Approximate values from a learned model for materials that may not exist (not calculations):

According to ML-DFT-r2SCAN, tetragonal Sc2BiSe (No. 141) has a shear modulus of elasticity of 43.8 GPa. According to ML-r2SCAN+rVV10 with HSE06 band edges, the Pt (100)–1L-BiOI interface (remark: this method failed a lab check) has a ΦBn of -0.25 eV. At the ML model of a dielectric-dependent hybrid + spin-orbit coupling level, the junction between Sr0.5Ca0.5HfO3 and BaHf0.25Ge0.75O3, (001) orientation, at the in-plane lattice constant of GdScO3 (remark: this method failed a lab check) shows a barrier height for electrons going from the first layer to the second layer of -2.48 eV. According to ML-HSE06 with spin-orbit coupling, orthorhombic Al2HfSe5 (No. 62) has a predicted bandgap of 1.77 eV.